Machine-learning estimates, not calculations

We ran surrogate r2SCAN+rVV10 on rhombohedral RbIO<sub>3</sub>(11-20) covered by cubic LaSb(100) (remark: this method failed a lab check: work of separation) and found that its interfacial work of separation is 0.81 J/m2.
We ran surrogate r2SCAN+rVV10 on tetragonal SnO(001) covered by tetragonal Na<sub>2</sub>HgO<sub>2</sub>(001) and found that its interfacial work of separation is 0.23 J/m2.
We ran surrogate r2SCAN+rVV10 on P-3m1 ZrTe2(0001) on Pm-3m FeCo(110) and found that its interfacial work of separation is 1.28 J/m2.
When hexagonal Zr<sub>5</sub>Si<sub>3</sub>(10-10) covered by ZrSi2-type HfGe<sub>2</sub>(021) is calculated with surrogate r2SCAN+rVV10, the interfacial work of separation is 3.08 J/m2.
We ran surrogate r2SCAN+rVV10 on cubic Cs<sub>2</sub>PbCl<sub>6</sub>(100) covered by spinel MgIn<sub>2</sub>S<sub>4</sub>(100) and found that its interfacial work of separation is 0.24 J/m2.
We ran surrogate r2SCAN+rVV10 on tetragonal BaS<sub>3</sub>(101) covered by orthorhombic La<sub>3</sub>TaO<sub>7</sub>(110) and found that its interfacial work of separation is 1.03 J/m2.
We ran surrogate r2SCAN+rVV10 on cubic TmAu(100) covered by oP<sub>10</sub>-CrB<sub>4</sub>(101) and found that its interfacial work of separation is 3.36 J/m2.
When perovskite CaSnO<sub>3</sub>(100) covered by orthorhombic CsS(011) is calculated with surrogate r2SCAN+rVV10, the interfacial work of separation is 0.51 J/m2.